Machine-learning estimates, not calculations

Calculations on Pd<sub>7</sub>Se<sub>4</sub>(010) [P2<sub>1</sub>2<sub>1</sub>2] on top of aluminum(100) [Fm-3m] with estimated r²SCAN+rVV10 yield a work of separation (WoS) of 3.07 J/m2.